Surrogate-model predictions

Formula, Space group, System, Theory, Remark, +1/0 level relative to the VBM [eV]
3C-SiC, F-43m, single Li atom replacing C and the H_i defect on neighbouring sites, ML-HSE06, shallow levels aren't counted, 0.76